formula, space group, system, theory, result
Ba2NiCuIn6, No. 166, -, ML-r²SCAN, formation energy per atom -0.4 eV/atom
Sc3AlC4, Immm, (112) surface, ML-r²SCAN, E_surf 1.5 J m⁻²
monolayer GaSe on TaS2, -, -, ML-r²SCAN+rVV10, unrelaxed work of separation W_sep 0.3 J m⁻²
RuOsSi3, No. 33, -, "ML-r²SCAN, quasi-harmonic to first order", r²SCAN orientation-averaged coefficient of linear thermal expansion at 300 K 6 10⁻⁶/K
RuRhTe4, No. 10, -, ML-r²SCAN, free-carrier plasma frequency 3.1 eV
Y3Al2C(210) surface, No. 213, -, ML-r²SCAN+rVV10, E_surf 1.4 J m⁻²
In3Co3Pt11, Cmmm, -, ML-r²SCAN, free-carrier plasma frequency 3.5 eV
NaAc2TaO6, No. 14, "neutral vacant O site (VO), at the O-rich extreme", ML-r²SCAN, E_form 6.8 eV